Crystal  Symmetry  Case  Functional  Remark  Result
Ag5Cu2F12  Cm  -  ML-PBE0  -  estimated band gap 1.83 eV
orthorhombic Pt3Co  No. 51  (021) surface  ML-DFT-r2SCAN  -  surface energy 1.86 J/m²
amorphous (SiO2)0.72(Y2O3)0.122(Sc2O3)0.098(TiO2)0.061  -  -  ML-DFT-r2SCAN  a learned potential made the glass  formation energy -3.22 eV/atom
CsNiAtO6  P312  -  ML-DFT-r2SCAN  -  hole mass 9.7 m_e
ZrC(100) (Fm-3m)/TaP(001) (I41md) interface  -  -  ML-r2SCAN+rVV10  this method failed a lab check  work of separation 3.58 J/m²
K2PaNbS6  Fm-3m  -  ML-HSEsol  -  estimated band gap 0.95 eV
cubic Al2Ti4O  No. 227  (111) surface  ML-RPBE  -  adsorption energy of CH3 by RPBE -0.22 eV
Pt(111)/1L-PtTe2 contact  -  -  ML-r2SCAN+rVV10  -  unrelaxed work of separation 1.79 J/m²
NaBaTaTcS6  F-43m  (110) surface  ML-DFT-r2SCAN  -  surface energy 0.48 J/m²
tetragonal Bi12Te15Se2S  No. 102  -  ML-DFT-HSE06  -  electronic permittivity 22.8
orthorhombic HfGe2P3H3O12  No. 25  -  ML-r2SCAN+rVV10  without LO-TO splitting  highest zone-center phonon 3263 cm⁻¹
cubic RhZrSb  No. 216  O incorporated on the Sb sublattice (OSb)  ML-DFT-HSE06  further charges may be stable  transition level above valence band (0/-1) 0.61 eV